ML-r2SCAN with HSE06 band edges predicts that a PdGa/AlN(0001) Schottky contact (remark: this method failed a lab check) has an electron barrier of 2.68 eV. ML-r2SCAN+rVV10 predicts that amorphous Zn-Sn-Ga-O (cation ratio Zn:Sn:Ga = 62:34:4) (remark: a learned potential made the glass) has a density of 6.08 g/cm³. ML-r²SCAN predicts that amorphous La78Se22 oxide (remark: a learned potential made the glass) has a predicted gap with tail states of 3.48 eV. ML-r2SCAN, quasi-harmonic to first order predicts that Ba12Sr21Mg3Ir4 (space group Cmc21) has a mean linear thermal expansion at 300 K by r2SCAN of 18.0 10⁻⁶/K. an ML model of a dielectric-dependent hybrid with spin–orbit coupling predicts that Ba0.5Sr0.5ZrO3/SrHfO3 on PbSnO3(001) (remark: this method failed a lab check) has an electron barrier from the first layer into the second of 0.83 eV. ML-r2SCAN with HSE06 band edges gives Li at the Sr position in tetragonal Sr<sub>3</sub>Ga<sub>2</sub>O<sub>6</sub> (space group I4/mmm) (in the growth that favours it most) (remark: further charges may be stable) a formation energy with Fermi level in mid gap of 1.53 eV. ML-r2SCAN with HSE06 band edges gives FeSn on ZnSe(001) (remark: this method failed a lab check) an electron barrier of 1.06 eV. ML-r2SCAN+rVV10 predicts that the (0001) surface of TlZr4Te5 (space group P63/mmc) has a work function of 2.96 eV.